Machine-learning estimates, not calculations

At the ML-HSE level, As on O's site next to Sc on Hf's site in HfZrO4 (space group Pc) (an ordered alloy) shows an Eb ((As_O-Sc_Hf)[0] formed from As_O[+1] + Sc_Hf[-1], energy released on pairing) of 0.54 eV. At the ML-predicted HSE level, the Hf_Si–Ca_Zr center in zircon-type ZrSiO4 (remark: shallow levels aren't counted) shows a (+2/+1) thermodynamic transition level above the valence band edge of 0.04 eV. At the ML-HSE level, the La_Hf–C_O center in hafnon (HfSiO4) (remark: shallow levels aren't counted) shows a (-1/-2) thermodynamic transition level above the valence band edge of 4.17 eV. At the surrogate HSE level, the O_i–Ag_Si center in beta-Si3N4 (space group P6_3/m) shows an Eb ((Ag_Si-O_i)[+1] formed from Ag_Si[+1] + O_i[0], energy released on pairing) of 1.01 eV. According to ML-r²SCAN, migration of the nitrogen interstitial in SiC (space group P6_3mc) (4H, q = +1) has a migration barrier of 2.56 eV. At the surrogate HSE level, the C_O–Be_Si center in sinoite (Si2N2O) (remark: shallow levels aren't counted) shows a (0/-1) thermodynamic transition level above the valence band edge of 2.25 eV. According to surrogate HSE, Ca on Zn's site next to Nb on Zn's site in wurtzite ZnO (space group P63mc) has an Eb ((Ca_Zn-Nb_Zn)[+3] formed from Ca_Zn[0] + Nb_Zn[+3], energy released on pairing) of 0.14 eV. At the surrogate HSE level, interstitial F next to interstitial Li in diamond cubic Si (space group Fd-3m) shows an Eb (Fermi energy at the conduction band edge, energy released on pairing) of 0.89 eV. According to ML-predicted HSE, the N_i–Nb_Ge center in hexagonal GeO2 (remark: shallow levels aren't counted) has a (+2/+1) thermodynamic transition level above the valence band edge of 1.67 eV. At the ML-estimated HSE level, F on S's site next to Se on S's site in 2H-MoS2 (space group P63/mmc) shows an Eb ((F_S-Se_S)[-1] formed from F_S[-1] + Se_S[0], energy released on pairing) of 0.11 eV. According to estimated HSE, the F_O–Br_O center in cubic Sc2O3 has an Eb (Fermi energy at mid-gap, energy released on pairing) of -0.01 eV. According to surrogate r²SCAN, Si migration by the vacancy mechanism in Ge (space group Fd-3m) (diamond-cubic, on Ge's site, paired with a vacancy of Ge, charge 0) has a migration barrier of 1.01 eV.